* ScAgO2 in C2/m, #12: ML-r2SCAN meta-GGA (remark: without LO-TO splitting) highest phonon wavenumber at q = 0 (without LO–TO splitting) 634 cm⁻¹
* K0.5Ag0.5Ta0.75Nb0.25O3/Sr0.5Pb0.5TiO3 heterostructure grown on KNbO3(001): an ML model of a dielectric-dependent hybrid with spin–orbit coupling (remark: this method failed a lab check) VBO (K0.5Ag0.5Ta0.75Nb0.25O3 − Sr0.5Pb0.5TiO3) -0.76 eV